Estimated by a model fitted to DFT

SiC (P63mc), Cu_Si–V_Si complex in charge state +2, 4H
functional: surrogate r2SCAN
migration barrier: 4.36 eV